{"compound": "film of ScNi on Ge(100)", "method": "ML-r²SCAN with HSE06 band edges", "remark": "this method failed a lab check", "electron barrier [eV]": 0.26}